BaRuSO6 (P312, #149) by ML-r2SCAN meta-GGA -> vibrational free energy (1000 K) -192 meV/atom
Ni5Cu2Al (I4/mmm) by ML-r2SCAN meta-GGA -> absorption of a small sphere in water (400 to 700 nm) 18 μm²/μm³